crystal	space group	case	method	formation energy [eV]
Sr13Al14	C2/m	neutral Sr vacancy, Sr-rich	ML-DFT (r2SCAN)	1.25
ZnCoPt2	P4/mmm	neutral Co vacancy, Co-rich	ML-DFT (r2SCAN)	1.09
Mg13Al12Si16	Pm-3m	neutral Mg vacancy, Mg-rich	ML-DFT (r2SCAN)	0.10
Ca5Si2Ge3O15	P42/m	neutral Ca vacancy, Ca-rich	ML-DFT (r2SCAN)	10.07
HgCr4O3	P-43m	neutral Cr vacancy, Cr-rich	ML-r2SCAN+rVV10	0.57
LaCo3Al9	R32	neutral Al vacancy, Al-rich	ML-DFT (r2SCAN)	2.59
MoOS	P-6m2	neutral Mo vacancy, Mo-rich	ML-r2SCAN+rVV10	6.44
In2La2O7	C2/m	neutral O vacancy, O-rich	ML-hybrid DFT (HSE06)	0.80
Ba5Ta6Ti4Rh3	Pm	neutral Ba vacancy, Ba-rich	ML-DFT (r2SCAN)	1.37
HgPGa	P21/m	neutral Ga vacancy, Ga-rich	ML-r2SCAN+rVV10	1.91
SrAg5Sn2	Immm	neutral Ag vacancy, Ag-rich	ML-DFT (r2SCAN)	0.48
Ti4BiN	Cmcm	neutral N vacancy, N-rich	ML-DFT (r2SCAN)	4.18
BaMnH4	Cmc21	neutral Ba vacancy, Ba-rich	ML-r2SCAN+U	3.76
AgC2N3	P3121	neutral N vacancy, N-rich	ML-DFT (r2SCAN)	1.60
Ba5AlBi2	I4/mcm	neutral Al vacancy, Al-rich	ML-DFT (r2SCAN)	0.80
HgInSbSe	R3m	neutral Se vacancy, Se-rich	ML-DFT (r2SCAN)	1.93